# Predictions of a model fitted to DFT for real and hypothetical materials (not calculations)

[ML-r2SCAN+rVV10] CuHfO3 in Pmma, (001) surface: filled surface states above valence top = 0.181 eV
[ML-r²SCAN] Sr11Sn6As4Pb2 in P43212, no. 96, (103) slab: filled surface states above valence top = 0.244 eV
[ML-r²SCAN] SbScO3 in C2/c, (11-1) surface: filled surface states above valence top = 0.192 eV
[ML-r²SCAN] YTaO4 in P-1, no. 2, (01-1) slab: filled surface states above valence top = 0.325 eV